Estimated by a model fitted to DFT

ML-HSE06 predicts that Ta on Hf's site next to Ti on Hf's site in ferroelectric orthorhombic HfO2 has a binding energy in the neutral charge state of 1.26 eV.